Estimated by a model fitted to DFT

- θ-Al2O3 [C2/m], first-neighbour pair formed by an extra Co atom between lattice sites and one Ge atom in place of a host Al atom: ML-predicted HSE06 (remark: shallow levels aren't counted) transition level above valence band (+2/0) 4.3 eV
- 4H-SiC, Au on C's site next to Si on C's site: surrogate HSE06 pair binding energy at total charge +1 0.76 eV
- monoclinic HfO2, nearest-neighbor pair of interstitial O and a Co interstitial: ML-HSE06 equilibrium binding energy at mid-gap 1.42 eV
- diamond cubic Si [Fd-3m], O interstitial beside a Cu_i interstitial: ML-HSE06 binding energy associated with Cu_i(0) + O_i(0) → Cu_i–O_i(0) 0.24 eV